# Surrogate-model predictions for real and hypothetical materials (not simulated directly)

Calculations on a film of BaF2(111) (Fm-3m) on CaZrO3(100) (Pm-3m) with ML-r²SCAN+rVV10 (remark: this method failed a lab check) yield a separation work of 0.98 J/m².

Calculations on a film of LuN(100) (Fm-3m) on NbSe2(0001) (P6_3/mmc) with ML-r²SCAN+rVV10 (remark: this method failed a lab check) yield a separation work of 0.96 J/m².

With ML-r²SCAN+rVV10, we obtain for a film of Ta(110) (Im-3m) on BaZrO3(100) (Pm-3m) (remark: this method failed a lab check) a separation work of 2.00 J/m².

With ML-r²SCAN+rVV10, we obtain for a film of LiTa3O8(110) (C2/c) on ZrS3(001) (P2_1/m) (remark: this method failed a lab check) a separation work of 0.21 J/m².

Calculations on a film of PtCoO2(0001) (R-3m) on Si(100) (Fd-3m) with ML-r²SCAN+rVV10 (remark: this method failed a lab check) yield a separation work of 5.66 J/m².

Calculations on a film of LaRu2(100) (Fd-3m) on SrZrO3(010) (Pnma) with ML-r²SCAN+rVV10 (remark: this method failed a lab check) yield a separation work of 2.26 J/m².

With ML-r²SCAN+rVV10, we obtain for a film of ZrSi2(010) (Cmcm) on PtTe(0001) (R-3m) (remark: this method failed a lab check) a separation work of 1.74 J/m².

With ML-r²SCAN+rVV10, we obtain for a film of Ta2Te3(20-1) (C2/m) on TiSi2(010) (Fddd), fit 2 (remark: this method failed a lab check) a separation work of 0.71 J/m².

With ML-r²SCAN+rVV10, we obtain for a film of GeSe(100) (Pnma) on NiBr2(0001) (R-3m) (remark: this method failed a lab check) a separation work of 0.27 J/m².

With ML-r²SCAN+rVV10, we obtain for a film of NaYS2(10-14) (R-3m) on Y2C3(110) (I-43d) (remark: this method failed a lab check) a separation work of 1.10 J/m².

Calculations on a film of Au(111) (Fm-3m) on Cu3NbSe4(100) (P-43m) with ML-r²SCAN+rVV10 (remark: this method failed a lab check) yield a separation work of 0.90 J/m².

With ML-r²SCAN+rVV10, we obtain for a film of Zr5Te4(110) (I4/m) on SrSb2O6(10-12) (P-31m) (remark: this method failed a lab check) a separation work of 1.71 J/m².

With ML-r²SCAN+rVV10, we obtain for a film of WSe2(0001) (P6_3/mmc) on Ca2GeO4(010) (Pnma), fit 2 (remark: this method failed a lab check) a separation work of 0.37 J/m².

With ML-r²SCAN+rVV10, we obtain for a film of Pd5B2(100) (C2/c) on ZnSe(110) (F-43m) (remark: this method failed a lab check) a separation work of 1.30 J/m².

Calculations on I41/amd Sn(110) on P-31c Ti6O(10-10) with ML-r²SCAN+rVV10 (remark: this method failed a lab check) yield a separation work of 3.14 J/m².

Calculations on a film of IrO2(101) (P4_2/mnm) on HfO2(110) (Fm-3m) with ML-r²SCAN+rVV10 (remark: this method failed a lab check) yield a separation work of 2.08 J/m².